H34C27O5 in P-1, #2, C vacancy (VC) by ML-DD-RSH-CAM (remark: further charges may be stable) => transition level above valence band (+1/0) 1.22 eV
AgK5O4(11-1) surface in C2/m, #12 by ML-r2SCAN meta-GGA => ionization energy 2.36 eV
Sc7Cr2S2 in C2/m by ML-r2SCAN meta-GGA => shear modulus 41.2 GPa
AuF12Pt2 in P-1, #2 by ML-r2SCAN+rVV10 (remark: without LO-TO splitting) => highest zone-center phonon frequency 677 cm-1
ZrNCl monolayer contacted by Cd (0001) by ML-r2SCAN+rVV10 with HSE06 band edges (remark: this method failed a lab check) => electron barrier 0.12 eV
NiGe/GaN (0001) metal-semiconductor junction by ML-r2SCAN with HSE06 band edges (remark: this method failed a lab check) => electron barrier 1.18 eV
Al4Mg5 in I4/mmm, #139 by ML-r2SCAN meta-GGA => plasma frequency 7.79 eV
OsSi2 in Cmce by ML-r2SCAN meta-GGA => hole mass 0.37 m_e
SrWO3 in Pnma, neutral O vacancy, O-rich by ML-r2SCAN+U => formation energy 5.65 eV
PdRh2Zr3(103) surface in P4/mmm, #123 by ML-r2SCAN meta-GGA => work function 3.88 eV
MnO4Sc2(101) surface in I4/mmm, #139 by ML-r2SCAN+U => surface energy 0.89 J/m2
P63/mmc V2AlC(0001) on R-3m B6As(10-11) by ML-r2SCAN+rVV10 with HSE06 band edges (remark: this method failed a lab check) => electron barrier 1.29 eV